# Learned estimates of DFT results for possibly hypothetical materials (not calculations)

| formula | symmetry | case | theory | remark | ionization potential [eV] |
|---|---|---|---|---|---|
| orthorhombic CsNdZnTe3 | Cmcm | (021) slab, from the bulk band edges | ML-DFT-HSE06 | 4f levels left out | 4.96 |
| tetragonal Sr2ZnSi2S7 | P-421m | (001) slab, from the bulk band edges | ML-DFT-HSE06 | - | 4.53 |
| tetragonal BiGa2S4 | P4/nnc | (100) slab, from the bulk band edges | ML-DFT-HSE06 | - | 7.06 |
| tetragonal Ba4Hf3O10 | I4/mmm | (100) slab, from the bulk band edges | ML-DFT-r2SCAN | - | 4.67 |
| monoclinic YWO4 | P2/c | (101) slab, from the bulk band edges | ML-DFT-HSE06 | - | 4.67 |
| CaSi2O5 | C2/c | (310) surface, from the bulk band edges | ML-DFT-r2SCAN | - | 7.27 |
| Sr3Ca3Fe2Co2O12 | R-3c | (01-12) surface, from the bulk band edges | ML-r2SCAN+U | - | 4.39 |
| tetragonal AgGa2AsSe2 | I-4m2 | (001) slab, from the bulk band edges | ML-DFT-HSE06 | - | 5.06 |
| monoclinic Ba2Ge3O8 | P21/c | (100) slab, from the bulk band edges | ML-DFT-HSE06 | - | 7.33 |
| K6Na3GaSb4 | P63/mmc | (10-13) surface, from the bulk band edges | ML-r2SCAN+rVV10 | - | 2.84 |
| hexagonal LaScO3 | P63cm | (10-10) slab, from the bulk band edges | ML-DFT-HSE06 | - | 5.57 |
| monoclinic CrNbO4 | P2/c | (10-1) slab, from the bulk band edges | ML-DFT-HSE06 | - | 7.54 |
| monoclinic BaSb2B4O12 | C2/c | (001) slab, from the bulk band edges | ML-DFT-HSE06 | - | 8.12 |
| C11H17NO3 | P1 | (1-12) surface, from the bulk band edges | ML-DFT-HSE06 | - | 6.34 |
| tetragonal NaLi5O3 | P4/nmm | (101) slab, from the bulk band edges | ML-r2SCAN+U | - | 3.87 |
| hexagonal Y3CuNpO7 | P63 | (11-20) slab, from the bulk band edges | ML-DFT-HSE06 | - | 3.81 |
| minrecordite CaZn(CO3)2 | - | (0001) slab, from the bulk band edges | ML-DFT-r2SCAN | - | 6.89 |
| orthorhombic HgMg2Te2Se | Cmc21 | (010) slab, from the bulk band edges | ML-DFT-HSE06 | - | 6.26 |
| ZnIn4As4S | R3m | (10-11) surface, from the bulk band edges | ML-DFT-HSE06 | - | 5.09 |
| monoclinic ScMoN3 | C2/c | (110) slab, from the bulk band edges | ML-DFT-HSE06 | - | 6.72 |
| orthorhombic Rb2MgS2 | Ibam | (110) slab, from the bulk band edges | ML-DFT-HSE06 | - | 3.49 |
| Cs4Rb6Hf5Ag10Te20 | P42/mcm | (102) surface, from the bulk band edges | ML-DFT-r2SCAN | - | 4.28 |
| Mg3O2S | Immm | (001) surface, from the bulk band edges | ML-DFT-HSE06 | - | 5.55 |
| monoclinic BaSiO3 | P21/c | (10-2) slab, from the bulk band edges | ML-DFT-r2SCAN | - | 5.18 |